Machine-learning estimates, not calculations

F-43m VFeSb(100) on P4/nmm CaHCl(001) by ML-estimated r2SCAN+rVV10 -> work per unit area to separate the interface into two free surfaces 0.49 J/m^2
molybdenum diphosphide (010) with a Hf3Si2(111) overlayer by ML-estimated r2SCAN+rVV10 -> work per unit area to separate the interface into two free surfaces 3.52 J/m^2
La3TaO7(100) with a gold(111) overlayer by ML-estimated r2SCAN+rVV10 (remark: this method failed a lab check: work of separation) -> work per unit area to separate the interface into two free surfaces 0.78 J/m^2
indium disilicate (110) with a NdSF(001) overlayer by ML-estimated r2SCAN+rVV10 -> work per unit area to separate the interface into two free surfaces 0.98 J/m^2
sodium bifluoride (01-12) with a calcium pyrovanadate (001) overlayer by ML-estimated r2SCAN+rVV10 -> work per unit area to separate the interface into two free surfaces 0.65 J/m^2
tetragonal molybdenum dioxide (100) with an α-W(100) overlayer by ML-estimated r2SCAN+rVV10 -> work per unit area to separate the interface into two free surfaces 3.12 J/m^2
palladium thiophosphate (0001) with a β-W(100) overlayer by ML-estimated r2SCAN+rVV10 (remark: this method failed a lab check: work of separation) -> work per unit area to separate the interface into two free surfaces 1.82 J/m^2
vanadium nitride (100) with a ZrMo2(110) overlayer by ML-estimated r2SCAN+rVV10 -> work per unit area to separate the interface into two free surfaces 3.3 J/m^2
C2/m CuAl(001) on P6/mmm YSi2(10-10) by ML-estimated r2SCAN+rVV10 -> work per unit area to separate the interface into two free surfaces 3.06 J/m^2
hafnium(0001) on top of nickel monosilicide (011) (MnP structure) by ML-estimated r2SCAN+rVV10 (remark: this method has passed no lab check, and failed one on pairs that react) -> reversible work per unit area to separate the interface into two free surfaces 4.25 J/m^2
Immm Ti3B4(001) on P4/mmm NbIr(110) by ML-estimated r2SCAN+rVV10 -> work per unit area to separate the interface into two free surfaces 4.16 J/m^2
calcium telluride (100) with a BeO2H2(001) overlayer by ML-estimated r2SCAN+rVV10 -> work per unit area to separate the interface into two free surfaces 0.86 J/m^2